{"compound": "KZnTe4", "space_group": "P21/c", "system": "neutral Te vacancy, Te-rich", "method": "ML-r2SCAN", "formation energy [eV]": 0.54}